Estimates, from a fitted model

# ML-estimated total thermal conductivity [W/(m K)]; ML-estimated volume per atom [Å³/atom]; ML-estimated melting temperature [K]; ML-estimated Debye temperature θ_D [K]; ML-estimated bulk modulus [GPa]
ClEu2N: 2.5 23 1606 252 54
NaY0.99Er0.01F4: 4.7 12.7 1158 409 75
ScBr3: 1.7 30 1009 165 15.5
Cd0.8Ti0.2MnBi: 1.3 24 878 172 47.9
HgP2: 2.0 22 939 251 54
CaCrO2: 4.9 12.1 2145 524 119
Se2TeY2: 2.3 30 1880 221 47.5
AgS2W: 3.1 18.2 1428 202 86
BiCaS: 9 28 1290 186 43.1
AsS4Y: 2.4 23 1154 274 43.6
GeSe6Tl8: 0.34 29 757 111 20.7
CaMn4Al: 6.1 16.8 1315 388 76
CaMo6O8: 3.1 12.0 1826 443 165
AgBiOTe: 0.61 21 1071 176 67
cubic Mo0.98W0.02N0.961 (space group Fm-3m): 28 10.0 2189 621 349
Cu1.9Ni0.1SO5: 2.6 11.9 1086 382 59
Cu3VS2.3Se1.7: 2.9 20 1263 281 45.9
KTlO2: 3.2 15.7 1383 290 84
MoPdV: 30 14.6 1771 363 223
GaGeTe3: 1.0 30 840 181 35.1
aluminum monoselenide: 14 24 1375 243 30.1
Ba3NaPrSrTe6: 0.74 37 1581 170 31.1
Cd12CeOs4: 6.8 20 1246 210 100
Ag3AlS3: 0.33 20 1086 180 47.1